# Predictions of a model fitted to DFT for possibly hypothetical materials (not simulated directly)

We ran ML-r2SCAN+rVV10 on monolayer MoS2 on Mg(0001) and found that its unrelaxed work of separation is 0.64 J/m².